Surrogate-model predictions

Compound  Theory  Remark  Result
Pnma Co2Si(101) on P63/mmc MnAs(10-10)  surrogate r²SCAN+rVV10  -  work of separation per unit area 2.89 J m-2
Pmmn RuB2(100) on Cmcm Nb2B3(111)  surrogate r²SCAN+rVV10  -  work of separation per unit area 3.66 J m-2
cubic magnesium selenide (100)/rhombohedral RbLaS2(10-11) interface  surrogate r²SCAN+rVV10  -  work of separation per unit area 0.3 J m-2
P4/mmm MnAl(001) on Cmcm HfGe2(010)  surrogate r²SCAN+rVV10  -  work of separation per unit area 3.32 J m-2
hexagonal titanium(0001)/cubic BaNbO3(110) interface  surrogate r²SCAN+rVV10  -  work of separation per unit area 2.98 J m-2
Pm-3m ThTe(110) on P-4m2 InGaP2(112) [zincblende (110)]  surrogate r²SCAN+rVV10  this method failed a lab check: work of separation  work of separation per unit area 1.58 J m-2
R-3m PdCoO2(0001) on I4/mmm Bi2O2Se(103)  surrogate r²SCAN+rVV10  this method failed a lab check: work of separation  work of separation per unit area 2.5 J m-2
cubic yttrium phosphide (100)/orthorhombic zirconium digermanide (010) interface  surrogate r²SCAN+rVV10  -  work of separation per unit area 1.56 J m-2
cubic AuZn(110)/monoclinic scandium disilicate (110) interface  surrogate r²SCAN+rVV10  this method failed a lab check: work of separation  work of separation per unit area 0.66 J m-2
cubic barium selenide (100)/cubic silver iodide (110) interface  surrogate r²SCAN+rVV10  -  work of separation per unit area 0.4 J m-2
cubic ZrRu(100)/tetragonal molybdenum dioxide (101) interface  surrogate r²SCAN+rVV10  -  work of separation per unit area 4.16 J m-2
P63/mmc Ho(10-11) on P63/mmc Ti2GaC(0001)  surrogate r²SCAN+rVV10  -  work of separation per unit area 3.15 J m-2
Fm-3m Co2MnSi(111) on Pnma Ru2Si(001)  surrogate r²SCAN+rVV10  -  work of separation per unit area 4.4 J m-2
cubic LuRh2(100)/cubic zinc chromite (100) interface  surrogate r²SCAN+rVV10  this method failed a lab check: work of separation  work of separation per unit area 3.32 J m-2
cubic LiGa(100)/tetragonal Zr9S2(001) interface  surrogate r²SCAN+rVV10  -  work of separation per unit area 2.58 J m-2
Pm-3m SrHg(100) on I-42m Cu2CdGeSe4(001)  surrogate r²SCAN+rVV10  this method failed a lab check: work of separation  work of separation per unit area 2.47 J m-2
rhombohedral antimony(0001)/hexagonal Ru7B3(0001) interface  surrogate r²SCAN+rVV10  -  work of separation per unit area 2.78 J m-2
P63/mmc Ru(10-11) on I4/mcm Fe2B(101)  surrogate r²SCAN+rVV10  -  work of separation per unit area 4.93 J m-2
tetragonal NaMgAs(001)/cubic zinc gallate (100) interface  surrogate r²SCAN+rVV10  -  work of separation per unit area 1.2 J m-2
cubic lanthanum monotelluride (100)/tetragonal Ba2ZnN2(101) interface  surrogate r²SCAN+rVV10  this method failed a lab check: work of separation  work of separation per unit area 0.45 J m-2
osmium(0001)/magnesium titanate (0001) (ilmenite type) interface  surrogate r²SCAN+rVV10  this method failed a lab check: a work of adhesion's change between two substrates  interface separation energy 0.91 J m-2
P63/mmc Ru(0001) on C2/m Pt3Si(11-1)  surrogate r²SCAN+rVV10  -  work of separation per unit area 4.66 J m-2
cubic ZrRh3(100)/cubic ytterbium(100) interface  surrogate r²SCAN+rVV10  -  work of separation per unit area 3.3 J m-2
orthorhombic Zr2Se(100)/cubic MgAg(100) interface  surrogate r²SCAN+rVV10  -  work of separation per unit area 1.57 J m-2
trigonal tantalum hemicarbide (0001)/cubic NdPt2(110) interface  surrogate r²SCAN+rVV10  -  work of separation per unit area 4.29 J m-2
cubic scandium trialuminide (100)/tetragonal Zr3Te(100) interface  surrogate r²SCAN+rVV10  -  work of separation per unit area 2.69 J m-2
Pnnm Zr2Se(100) on Fm-3m Rh(111)  surrogate r²SCAN+rVV10  -  work of separation per unit area 3.2 J m-2
P4/mmm TaRu(111) on Fm-3m KCl(110)  surrogate r²SCAN+rVV10  this method failed a lab check: work of separation  work of separation per unit area 0.82 J m-2
cubic NdPt2(110)/cubic lead telluride (110) interface  surrogate r²SCAN+rVV10  this method failed a lab check: work of separation  work of separation per unit area 1.51 J m-2
orthorhombic lead zirconate (001)/tetragonal neodymium oxybromide (001) interface  surrogate r²SCAN+rVV10  -  work of separation per unit area 0.48 J m-2
cubic aluminum(100)/cubic LaMg2(100) interface  surrogate r²SCAN+rVV10  -  work of separation per unit area 2.08 J m-2
cubic LaNi2(111)/monoclinic Ta6S(001) interface  surrogate r²SCAN+rVV10  -  work of separation per unit area 3.57 J m-2